ML-r2SCAN predicts that the hexagonal Cu3Ge2Sb(10-12) surface (P63/mmc, #194) has an E_surf of 0.66 J/m².
ML-r2SCAN gives the orthorhombic TeMoSe2F6(001) surface (Cmcm, #63) an E_surf of 0.09 J/m².
ML-r²SCAN+rVV10 predicts that the triclinic TlCl5(113) surface (P-1, #2) has an E_surf of 0.15 J/m².
ML-r2SCAN predicts that the (110) surface of C3ZnN (Pm-3m) has an E_surf of 0.14 J/m².